Output of a DFT surrogate for possibly hypothetical materials (not simulated directly).

| Compound | Space group | System | Functional | Swap energy ΔE_swap for two nearby atoms [eV] |
|---|---|---|---|---|
| K2BeSiS4 | P2/c, no. 13 | Be/Si site exchange, charge: 0 | ML-r2SCAN+rVV10 | 1.58 |